| Crystal | Symmetry | System | Theory | Formation energy of a close antisite pair [eV] |
|---|---|---|---|---|
| Ir2Mg5 | C2/c | one iridium and one magnesium atom with their lattice sites swapped, charge: 0 | ML-r2SCAN | 2.11 |